# Values estimated by a neural network for known or invented materials

[ML-r2SCAN] (10-10)-oriented trigonal CuZn5 surface (No. 147): work function φ = 4.34 eV
[ML-r2SCAN] tetragonal Cs3Ba3SnF13 (No. 121): effective mass (holes) = 12.4 mₑ
[ML-r2SCAN] orthorhombic Rh2MnGa3 (No. 69): predicted E_gap = 0.00 eV
[ML-evGW0] K4Pa3UO12 (Im-3m): predicted E_gap = 4.14 eV